Task: estimate the ML-DFT (r2SCAN) result for monoclinic La4Zn2N (C2/m).
Answer: bulk modulus 47.6 GPa